Surrogate-model predictions

- sphalerite ZnTe, S on Te's site next to a vacancy of Zn: estimated HSE06 pair binding energy at total charge -2 0.2 eV
- wurtzite ZnO, Si_O-H_i complex: surrogate HSE06 defect-pair binding energy for Si_O(0) + H_i(+1) → Si_O–H_i(+1) 0.43 eV
- HfZrO4 in Pc, single Sr atom replacing Zr paired with a single F atom replacing O at nearest-neighbour distance, an ordered alloy: ML-predicted HSE06 (remark: shallow levels aren't counted) location of ε(+2/+1) above the valence band edge 0.5 eV
- diamond, nearest-neighbor pair of Si in place of one C atom and Ga substituting for C: ML-estimated HSE06 pair binding energy for a Fermi level at mid-gap -2.75 eV
- 4H-SiC in P63mc, tin at a silicon site beside oxygen in place of one carbon atom: ML-estimated HSE06 binding energy (positive if they attract) (between neutral defects) 1.14 eV
- monoclinic HfO2, +1 state of the P_O–V_O complex: estimated r2SCAN migration enthalpy 2.61 eV
- Al2O3, Cr(i)(+2), corundum: ML-predicted HSE06 migration barrier 3.8 eV
- 2H-WSe2, B in place of one W atom next to the W vacancy: ML-HSE06 defect-pair binding energy for B_W(-1) + v_W(0) → B_W–v_W(-1) 0.9 eV